Machine-learning estimates, not calculations

monoclinic ZrO2, complex of a single Hf atom replacing Zr and Be substituting for Zr at nearest-neighbour separation | estimated HSE06 | binding energy with pair and constituents neutral: 0.09 eV
quartz-type GeO2, nearest-neighbor pair of a Li_i interstitial and Sr replacing a Ge atom | ML-HSE06 | energy lowering upon pairing, Sr_Ge(-1) + Li_i(+1) → Sr_Ge–Li_i(0): 1.6 eV
α-Al2O3, Hf on the Al sublattice with the Li_Al substitutional defect as its nearest neighbour | ML-estimated HSE06 | binding energy for Hf_Al(+1) + Li_Al(+1) → Hf_Al–Li_Al(+2): 0.08 eV
wurtzite AlN (P63mc), nearest-neighbor pair of the N vacancy and C at an Al site | ML-predicted HSE06 | defect-pair binding energy for C_Al(-3) + v_N(-1) → C_Al–v_N(-4): 2.8 eV
beta-Si3N4, first-neighbour pair formed by one Sn atom in place of a host Si atom and an extra H atom between lattice sites | ML-estimated HSE06 | neutral binding energy: 0.37 eV
cubic Sc2O3 (Ia-3), complex of Nb on the Sc site and Sb on the Sc site | surrogate HSE06 | energy gain upon Nb_Sc(+2) + Sb_Sc(0) → Nb_Sc–Sb_Sc(+2): 0.36 eV
In0.5Ga0.5As, with In and Ga in alternate (001) planes (the real alloy is mostly random), N_As-Be_i pair | surrogate HSE06 | binding energy (Fermi level at the conduction band's bottom): 0.8 eV
diamond (C), complex of a single Au atom replacing C and one C atom in an interstitial position at nearest-neighbour separation | estimated HSE06 | binding energy (positive if they attract) (Au_C(-1) + C_i(0) → Au_C–C_i(-1)): 4.15 eV
zinc-blende ZnTe, substitutional Sb on the Zn site paired with the O interstitial at nearest-neighbour distance | ML-estimated HSE06 | binding energy associated with Sb_Zn(+1) + O_i(0) → Sb_Zn–O_i(+1): 0.21 eV
4H-SiC, single Al atom replacing Si with N at a site normally held by Si as its nearest neighbour | ML-HSE06 | binding energy (Fermi level at the conduction band's bottom): -0.11 eV
tetragonal SrTiO3 (I4/mcm), nearest-neighbor pair of a missing oxygen atom and lithium substituting for titanium | ML-HSE06 | binding energy (positive if they attract) (Fermi level at the host's own trapped hole's level): 0.52 eV
hafnon, HfSiO4, single Co interstitial directly beside one Cd atom in place of a host Hf atom | ML-HSE06 | pair binding energy for a Fermi level at the conduction band's bottom: -0.21 eV
zinc-blende InP (F-43m), complex of the C_In substitutional defect and B on the In sublattice at nearest-neighbour separation | ML-predicted HSE06 | fixed-charge binding energy for B_In(0) + C_In(-1) → B_In–C_In(-1): 0.17 eV
HfO2 (Pca21), C on O's site next to Sn on Hf's site | ML-predicted HSE06 | E_B (neutral): 0.95 eV
bixbyite In2O3 (Ia-3), Mo on In's site next to S on O's site | ML-HSE06 | binding energy when E_F lies at the host's own trapped hole's level: -4.19 eV
hexagonal La2O3 (P-3m1), substitutional C on the O site directly beside Sr on the La sublattice | ML-HSE06 | energy lowering upon pairing, C_O(+1) + Sr_La(-1) → C_O–Sr_La(0): 0.37 eV
bromellite (BeO), Ta-on-Be substitution as a nearest neighbour of the Zn-on-Be substitution | ML-predicted HSE06 | binding energy (positive if they attract) (Ta_Be(+2) + Zn_Be(0) → Ta_Be–Zn_Be(+2)): 0.11 eV
2H-WS2 (P63/mmc), N on the S sublattice as a nearest neighbour of one F atom in place of a host S atom | ML-estimated HSE06 | Fermi-level-dependent binding energy at mid-gap: 0.84 eV
quartz (SiO2) (P3221), complex of nitrogen substituting for oxygen and a beryllium atom at an interstitial site | ML-estimated HSE06 | binding energy of the complex formed via N_O(-1) + Be_i(+2) → N_O–Be_i(+1): 4.05 eV
crystalline InGaZnO4, with Ga and Zn ordered in rows, Lu_In-Zr_Zn pair | surrogate HSE06 | fixed-charge binding energy for Lu_In(0) + Zr_Zn(+2) → Lu_In–Zr_Zn(+2): 0.12 eV
c-Si, B on the Si sublattice next to one N atom in an interstitial position | surrogate HSE06 | binding energy (attraction positive) for B_Si(-1) + N_i(+1) → B_Si–N_i(0): 1.24 eV
wurtzite ZnO (P63mc), Mo_Zn-Re_Zn complex | ML-predicted HSE06 | binding energy when E_F lies at mid-gap: -1.18 eV
zinc-blende GaAs, O_As-Sr_Ga pair | surrogate HSE06 | binding energy (positive if they attract) (between neutral defects): 2.67 eV
zircon (ZrSiO4), Lu_Si-F_i complex | ML-predicted HSE06 | binding energy of the neutral pair: 1.48 eV